A fitted model's guesses for possibly hypothetical materials (not calculations).

Q: What does ML-r2SCAN+rVV10 with HSE06 band edges give for monolayer HfSe2 on MoSi2(110) (remark: this method failed a lab check)?
A: The electron injection barrier is 0.2 eV.

Q: What does ML-r2SCAN+rVV10 with HSE06 band edges give for Pnma Ni$_{2}$Si(101) on Ia$\bar{3}$ La$_{2}$O$_{3}$(110) (remark: this method failed a lab check)?
A: The electron injection barrier is 1.8 eV.

Q: What does ML-DFT-PBEsol give for FeMn$_{2}$B$_{2}$ (space group #187)?
A: The electrical resistivity at 300 K is 39 μΩ·cm.

Task: estimate the ML-r2SCAN and HSE06 result for Ge2H3Br (space group P-3m1).
Answer: high-frequency relative permittivity 5.2